Surrogate-model predictions.

ML-r²SCAN+rVV10 run on P63/mmc MgMoN2(0001) on Fm-3m CaS(100) (remark: this method failed a lab check) finished: work of separation = 1.1 J/m²
ML-r²SCAN+rVV10 run on R32 Ni3Se2(10-11) on F-43m GaAs(110) (remark: this method failed a lab check) finished: work of separation = 0.7 J/m²
ML-r²SCAN+rVV10 run on Sn(101) [I4_1/amd] on top of MgBr2(0001) [P-3m1] (remark: this method failed a lab check) finished: work of separation = 0.2 J/m²
ML-r²SCAN+rVV10 run on Zr(10-10) [P6_3/mmc] on top of Si3Ge(110) [P-4m2] [diamond structure (100)] (remark: this method failed a lab check) finished: work of separation = 3.8 J/m²
ML-r²SCAN+rVV10 run on GaN(10-10) [P6_3mc] on top of MgGeN2(100) [Pna2_1] (remark: this method failed a lab check) finished: work of separation = 4.0 J/m²
ML-r²SCAN+rVV10 run on TaSi2(10-10) [P6_422] on top of Zn2SnO4(010) [Imma] [spinel (110)], lattice match 2 (remark: this method failed a lab check) finished: work of separation = 3.3 J/m²
ML-r²SCAN+rVV10 run on KF(100) [Fm-3m] on top of CaCd2As2(0001) [P-3m1], lattice match 2 (remark: this method failed a lab check) finished: work of separation = 0.4 J/m²
ML-r²SCAN+rVV10 run on Pnma GdScO3(110) on P21/c As2Se3(010) (remark: this method failed a lab check) finished: work of separation = 0.6 J/m²
ML-r²SCAN+rVV10 run on CoCr2O4(100) [Fd-3m] on top of CuAlO2(01-12) [R-3m] (remark: this method failed a lab check) finished: work of separation = 1.5 J/m²
ML-r²SCAN+rVV10 run on KPrO2(0001) [R-3m] on top of Ba5Ta4O15(0001) [P-3m1] (remark: this method failed a lab check) finished: work of separation = 1.0 J/m²
ML-r²SCAN+rVV10 run on Al(100) [Fm-3m] on top of Ru(0001) [P6_3/mmc] (remark: this method failed a lab check) finished: work of separation = 4.7 J/m²
ML-r²SCAN+rVV10 run on I4mm BaSrTi2O6(110) [perovskite (100)] on I-42m Cu2CdGeTe4(110), fit 2 (remark: this method failed a lab check) finished: work of separation = 0.6 J/m²
ML-r²SCAN+rVV10 run on MoO2(100) [P4_2/mnm] on top of Bi2MgO6(110) [P4_2/mnm] (remark: this method failed a lab check) finished: work of separation = 2.6 J/m²
ML-r²SCAN+rVV10 run on Ti(10-11) [P6_3/mmc] on top of Bi2GeO5(100) [Cmc2_1] (remark: this method failed a lab check) finished: work of separation = 5.4 J/m²
ML-r²SCAN+rVV10 run on P-6m2 NbN(10-11) on Fm-3m RbCl(110) (remark: this method failed a lab check) finished: work of separation = 0.8 J/m²
ML-r²SCAN+rVV10 run on PaAs2(001) [P4/nmm] on top of NdSb(100) [Fm-3m] (remark: this method failed a lab check) finished: work of separation = 1.0 J/m²
ML-r²SCAN+rVV10 run on Pmn21 Cu2HgSiSe4(010) on R-3m Sr2NBr(0001) (remark: this method failed a lab check) finished: work of separation = 0.3 J/m²
ML-r²SCAN+rVV10 run on ZnGeAs2(110) [I-42d] on top of Si3Ge(210) [P-4m2] [diamond structure (310)] (remark: this method failed a lab check) finished: work of separation = 2.1 J/m²
ML-r²SCAN+rVV10 run on Ag(100) [Fm-3m] on top of Cu2ZnSnS4(100) [I-4] (remark: this method failed a lab check) finished: work of separation = 1.2 J/m²
ML-r²SCAN+rVV10 run on CrSBr(001) [Pmmn] on top of PdTe2(0001) [P-3m1] (remark: this method failed a lab check) finished: work of separation = 0.3 J/m²
ML-r²SCAN+rVV10 run on Pd2Si(10-10) [P-62m] on top of B6O(01-12) [R-3m] (remark: this method failed a lab check) finished: work of separation = 3.1 J/m²
ML-r²SCAN+rVV10 run on TiN(100) [Fm-3m] on top of Au(111) [Fm-3m] (remark: this method failed a lab check) finished: work of separation = 1.6 J/m²
ML-r²SCAN+rVV10 run on NaCl(110) [Fm-3m] on top of InGaAs2(001) [P-4m2] [zincblende (100)] (remark: this method failed a lab check) finished: work of separation = 0.5 J/m²
ML-r²SCAN+rVV10 run on SnSe2(0001) [P-3m1] on top of CrB4(001) [Pnnm] (remark: this method failed a lab check) finished: work of separation = 1.8 J/m²
ML-r²SCAN+rVV10 run on TaTe2(20-1) [C2/m] on top of CaMg2N2(0001) [P-3m1] (remark: this method failed a lab check) finished: work of separation = 0.6 J/m²
ML-r²SCAN+rVV10 run on C2/m Ca3V2O8(11-2) on R-3m Ba2NF(10-14) (remark: this method failed a lab check) finished: work of separation = 0.9 J/m²
ML-r²SCAN+rVV10 run on Bi(0001) [R-3m] on top of CuInSe2(101) [I-42d] (remark: this method failed a lab check) finished: work of separation = 0.4 J/m²
ML-r²SCAN+rVV10 run on Pmn21 Cu2HgSiS4(110) on Fm-3m TiN(100) (remark: this method failed a lab check) finished: work of separation = 0.8 J/m²
ML-r²SCAN+rVV10 run on P63/mmc Ti3Al(10-10) on I-42d CdSiAs2(110) (remark: this method failed a lab check) finished: work of separation = 2.7 J/m²
ML-r²SCAN+rVV10 run on Pm-3m HoTl(100) on Fm-3m CaTe(100) (remark: this method failed a lab check) finished: work of separation = 1.0 J/m²
ML-r²SCAN+rVV10 run on Pnma PtSi(011) on Pm-3m MgAu(110) (remark: this method failed a lab check) finished: work of separation = 2.1 J/m²
ML-r²SCAN+rVV10 run on Au(111) [Fm-3m] on top of SrIn2P2(0001) [P6_3/mmc] (remark: this method failed a lab check) finished: work of separation = 2.1 J/m²